Ga0.875In0.125As/Al0.625In0.375As, strained to Al0.0625Ga0.9375As0.4375P0.5625 (001) by ML-HSE06 + spin-orbit coupling (remark: this method failed a lab check) => ΔE_v (first layer relative to the second layer) 0.25 eV
As1 Mg1 Mn1 O5 (P2_12_12_1) by ML-HSE06 hybrid DFT => predicted bandgap energy 2.87 eV
Ce1 F3 Gd1 (C2/m) by ML-r²SCAN+U => predicted bandgap energy 0.42 eV
Ga0.125In0.875As/Al0.875In0.125Sb, strained to In0.6875Al0.3125Sb (110) by ML-HSE06 + spin-orbit coupling (remark: this method failed a lab check) => ΔE_v (first layer relative to the second layer) -0.04 eV
(011)-oriented Sb2 Sr2 Te5 surface (P2_12_12_1) by ML-r2SCAN meta-GGA => ionisation energy 4.93 eV
amorphous Ge33Te48S19 by ML-r²SCAN with HSE06's shift (remark: a learned potential made the glass; this method failed a lab check) => predicted optical band gap E_g from the Tauc plot 0.66 eV
MgIr2 on ZnO(000-1) by ML-r2SCAN meta-GGA => γ_int -0.55 J/m2
As6 Cr7 Mn1 S2 Ta2 (P-1) by ML-r2SCAN meta-GGA => G 60 GPa
(001)-oriented B2 Nb5 Sn1 surface (I4/mcm) by ML-r2SCAN meta-GGA => WF 4.33 eV
Au1 In1 O5 Sr2 (Cmc2_1), Au_In defect by ML-HSE06 hybrid DFT (remark: further charges may be stable) => trap level E_t − E_v (0/+) 0.69 eV
K2ScAsSe4 (P63/mmc), (10-10) surface by ML-r²SCAN+rVV10 => ionisation energy 4.13 eV
Ga2 P2 Y3 (Immm) by ML-r2SCAN meta-GGA => G 58 GPa